Learned estimates of DFT results for real and hypothetical materials:

We ran ML-r²SCAN with HSE06 band edges on Si(110) with a Nb6C5 overlayer, with segregated Ga (remark: this method failed a lab check) and found that its barrier height Φ_Bn is 0.4 eV.

We ran ML-r²SCAN with HSE06 band edges on O-terminated diamond(100) with an YCu2 overlayer (remark: this method failed a lab check) and found that its barrier height Φ_Bn is 4.2 eV.